Estimated by a model fitted to DFT

According to ML-r2SCAN+rVV10, I4/mcm Co2B(110) on P63/mmc Mg(0001) has a work of separation W_sep of 2.94 J m⁻². According to ML-r2SCAN+rVV10, P63/mcm Nb5N6(10-10) on P43212 ZnP2(001) (remark: this method failed a lab check: work of separation) has a work of separation W_sep of 1.92 J m⁻². At the ML-r2SCAN+rVV10 level, the Os(0001)/NaCl(001) (rock salt structure) interface (remark: this method failed a lab check: a work of adhesion's change between two substrates) shows a work of separation W_sep of 0.45 J m⁻². At the ML-r2SCAN+rVV10 level, cubic YPt₃(111)/orthorhombic FeSe₂(001) (remark: this method failed a lab check: work of separation) shows a work of separation W_sep of 2.14 J m⁻².